Estimated by a model fitted to DFT

[ML-predicted HSE06] Hf0.5Zr0.5O2 in hafnia's polar orthorhombic form, with Hf and Zr in alternate (001) planes, single O atom replacing Zr next to one Sr atom in place of a host Zr atom (remark: shallow levels aren't counted): thermodynamic +1/0 level above the valence band = 1.06 eV
[surrogate HSE06] 4H-SiC, Be on Si's site next to interstitial Fe: defect-pair binding energy for Be_Si(-1) + Fe_i(+1) → Be_Si–Fe_i(0) = 2.56 eV
[ML-predicted HSE06] zinc-blende SiGe, nearest-neighbour pair of one F atom in place of a host Si atom and substitutional P on the Si site, an ordered alloy: binding energy evaluated at mid-gap = 0.47 eV
[ML-estimated HSE06] bixbyite In2O3, Cl atom at an interstitial site beside Na replacing an In atom (remark: shallow levels aren't counted): location of ε(0/-1) above the valence band edge = 0.78 eV
[surrogate HSE06] 2H-AlN, Ta in place of one Al atom beside substitutional Be on the Al sublattice (remark: shallow levels aren't counted): 0/-1 charge-state transition energy above the VBM = 4.91 eV
[surrogate HSE06] ZrSiO4 (space group I41/amd), complex of Y replacing a Si atom and interstitial Co: binding energy associated with Y_Si(-1) + Co_i(-1) → Y_Si–Co_i(-2) = 0.09 eV
[surrogate HSE06] hafnon, HfSiO4, Sn_Hf substitution beside Mg at a Si site (remark: shallow levels aren't counted): transition level above valence band (+2/+1) = 0.08 eV
[ML-predicted r2SCAN] HfO2, Y_Hf bound to a nearest-neighbour Hf vacancy in charge state -5, polar orthorhombic: migration barrier = 2.87 eV
[ML-r2SCAN] zinc-blende GaSb, 0 state of S_int: activation energy for migration = 0.83 eV
[ML-HSE06] alpha-quartz SiO2 (space group P3221), C on Si's site next to Cu on Si's site: charge-neutral pair binding energy = 1.36 eV
[ML-estimated r2SCAN] ZrO2 (space group P21/c), interstitial molybdenum diffusion, monoclinic, charge +4: energy barrier for diffusion (excluding formation) = 2.27 eV
[surrogate HSE06] zinc-blende InP (space group F-43m), nearest-neighbor pair of calcium on the indium site and beryllium at an indium site: neutral-state association energy = 0.31 eV